Formula & Symmetry & System & Theory & Remark & Result \\
\hline
NiZn/GaAs(100) interface & - & - & ML-r2SCAN & - & interface energy 0.99 J/m² \\
Cd4Te2SeS & P6_3mc & - & ML-r2SCAN & - & electronic permittivity by r2SCAN 6.79 \\
NaRu3 & Pmm2 & - & ML-r²SCAN+rVV10 & - & energy of formation 0.26 eV/atom \\
SrVO3/diamond(110) interface & - & - & ML-r²SCAN with HSE06 band edges & this method failed a lab check & electron barrier 3.50 eV \\
Cr2MnCo & Pmmm & (010) surface & ML-r2SCAN & - & work function 4.46 eV \\
SrZnInRhO5 & C2/c & - & ML-r2SCAN & without LO-TO splitting & top optical phonon 635 cm-1 \\
K2MgGe & P2_1/m & temperature: 300 & ML-r2SCAN & - & mean lattice thermal conductivity with one isotope of each element at 300 K by the Boltzmann equation in r2SCAN 1.05 W/(m K) \\
Nb3Te(110) deposited on CaWO4(101) & - & - & ML-r²SCAN+rVV10 with HSE06 band edges & this method failed a lab check & electron barrier 0.78 eV \\
In4Ag3BS6 & Pc & migration of the In vacancy, ion charge: 1, path: the easiest & ML-HSE06 on a learned potential's paths & - & migration barrier 0.65 eV \\
CdInPSe & R3m & - & ML-r2SCAN & - & electronic permittivity by r2SCAN 8.3 \\
a-Zr0.5Bi0.33P0.17O1.92 & - & - & ML-r²SCAN+rVV10 & a learned potential made the glass & formation energy -2.75 eV/atom \\
TiN(100) deposited on SrCN2(01-12), fit 2 & - & - & ML-r²SCAN+rVV10 with HSE06 band edges & this method failed a lab check & electron barrier 1.19 eV \\
CaCeO3 & P2_1 & - & ML-r2SCAN & - & electronic permittivity by r2SCAN 4.54 \\
HoTl(100) on top of Si3Ge(110) [diamond structure (100)] & - & - & ML-r²SCAN+rVV10 & this method failed a lab check & work of separation 3.15 J/m² \\
MoSi2(110)/1L-MoSe2 contact & - & - & ML-r²SCAN+rVV10 & - & unrelaxed work of separation 0.78 J/m² \\
SrCaNi10 & Pmmm & migration of the Sr vacancy, path: the easiest & ML-r²SCAN on a learned potential's paths & - & migration barrier 1.26 eV \\
CsTlI2Br2 & I4/mmm & - & ML-r²SCAN+rVV10 & - & bulk modulus 13.7 GPa \\
P4O8 & C2/c & - & ML-HSE06 & - & predicted band gap 5.79 eV \\
Ca2Zn3Ge6 & Cmcm & - & ML-r2SCAN & - & shear modulus 38.7 GPa \\
Ba2Ag25 & P-31m & - & ML-r2SCAN & - & phonon-limited resistivity at 300 K 11.3 μΩ cm \\
a-Ge0.7Si0.3O2/1L-MoSe2 heterojunction & - & - & ML-r²SCAN with hybrid band edges & a learned potential made the glass; this method failed a lab check & electron barrier 0.88 eV \\
amorphous aluminum silicon oxynitride (Al0.61Si0.39O1.15N0.363) & - & - & ML-r2SCAN & a learned potential made the glass & predicted gap with tail states 3.49 eV \\
CaSnAsP & Cc & temperature: 300 & ML-r2SCAN & - & mean lattice thermal conductivity with one isotope of each element at 300 K by the Boltzmann equation in r2SCAN 1.49 W/(m K) \\
LiGd2Si2S2 & R-3m & - & ML-r2SCAN & - & bulk modulus 71 GPa \\